{"formula": "glassy Y₀.₄₂Al₀.₂₂Hf₀.₂La₀.₁₆O₁.₆", "xc": "ML-r2SCAN+rVV10", "remark": "a learned potential made the glass", "density [g/cm³]": 5.93}
{"formula": "PoOSe", "sg": "P21", "xc": "ML-rev-vdW-DF2", "formation energy [eV per atom]": -0.58}
{"formula": "Al₂SeTe₂", "sg": "Cc", "case": "Cl on the Se site", "xc": "ML-r2SCAN with HSE06 band edges", "remark": "further charges may be stable", "transition level above valence band (0/-1) [eV]": 1.90}
{"formula": "HfO₂₀Ta₇", "sg": "P1", "xc": "ML-DFT-HSE06", "estimated band gap [eV]": 1.32}
{"formula": "FrAgS", "sg": "Cmcm", "xc": "ML-r2SCAN and r2SCAN+rVV10", "electronic permittivity": 4.18}
{"formula": "Cu₂Ga₂Ge₄O₁₃", "sg": "P2₁", "xc": "ML-r2SCAN and HSE06", "static dielectric constant": 7.4}
{"formula": "Cs₄F₇Mo", "sg": "C2/m", "xc": "ML-r2SCAN+U and HSE06", "static dielectric constant": 7.3}
{"formula": "Ra6Hf5TiO18", "sg": "C2/m", "xc": "ML-DFT-r2SCAN", "hole mass [m_e]": 2.54}
{"formula": "glassy Zn₀.₅₄Ga₀.₂₇Si₀.₁₉O₁.₃₂₅", "xc": "ML-r2SCAN+rVV10", "remark": "a learned potential made the glass", "formation energy [eV/atom]": -2.03}
{"formula": "amorphous Ca41Al31B16Si12 oxide", "xc": "ML-DFT-r2SCAN", "remark": "a learned potential made the glass", "static dielectric constant": 9.0}
{"formula": "CsBrO₃ (caesium bromate)", "sg": "C2/m", "xc": "ML-DFT-r2SCAN", "electronic permittivity by r2SCAN": 2.64}
{"formula": "La2PdPt3In2", "sg": "P3m1", "xc": "ML-r2SCAN, quasi-harmonic to first order", "mean linear thermal expansion at 300 K by r2SCAN [10⁻⁶/K]": 11.8}
{"formula": "Ga₇La₆Pd₆Tl₂", "sg": "P6̄", "xc": "ML-DFT-r2SCAN", "plasma frequency [eV]": 2.53}
{"formula": "BaMg2P2", "sg": "P21", "xc": "ML-r2SCAN+rVV10", "bulk modulus [GPa]": 52}
{"formula": "TaAs(001) on a hexagonal MoTe₂(0001) substrate", "xc": "ML-r2SCAN+rVV10 with HSE06 band edges", "remark": "this method failed a lab check", "electron barrier [eV]": 0.42}
{"formula": "Mn2NbS6", "sg": "P-31m", "case": "(20-21) surface", "xc": "ML-DFT-r2SCAN", "work function [eV]": 5.65}
{"formula": "Nb2PS", "sg": "Pmm2", "case": "(001) surface", "xc": "ML-DFT-r2SCAN", "adsorption energy of H2O by r2SCAN [eV]": -0.77}
{"formula": "cubic TaN(100) on a cubic ZrO₂(111) substrate", "xc": "ML-r2SCAN+rVV10 with HSE06 band edges", "remark": "this method failed a lab check", "electron barrier [eV]": 0.69}
{"formula": "Bi₄La₂O₉", "sg": "C2", "xc": "ML-DFT-r2SCAN", "formation energy [eV per atom]": -2.08}
{"formula": "amorphous Ge37Se45Te18", "xc": "ML-r2SCAN+rVV10", "remark": "a learned potential made the glass", "Young's modulus [GPa]": 20.5}
{"formula": "ferroelectric orthorhombic HfO₂(100)/NdS₂(100) junction", "xc": "ML-r2SCAN+rVV10", "remark": "this method failed a lab check", "work of separation [J/m²]": 1.21}
{"formula": "BaNb₄O₆(001) on a TiS₂(0001) substrate", "xc": "ML-r2SCAN+rVV10 with HSE06 band edges", "remark": "this method failed a lab check", "electron barrier [eV]": 0.23}
{"formula": "Pa2CuAg3", "sg": "Pmm2", "xc": "ML-DFT-r2SCAN", "estimated band gap [eV]": 0.00}
{"formula": "IrZn4C3", "sg": "R-3m", "xc": "ML-DFT-r2SCAN", "bulk modulus [GPa]": 154}